Compound & Theory & Shortest nearest-neighbor distance across the interface [Å] \\
\hline
B2 NdZn(110) on top of cubic Si(111), lattice match 2 & ML-r2SCAN+rVV10 & 2.49 \\
face-centered cubic Au(111) on top of proustite Ag$_3$AsS$_3$(11-20) & ML-r2SCAN+rVV10 & 2.50 \\
I41/amd Sn(100) on P6/mmm ScB2(0001) & ML-r2SCAN+rVV10 & 2.67 \\
F-43m GaSb(110) on Fd-3m C(100) & ML-r2SCAN+rVV10 & 2.00 \\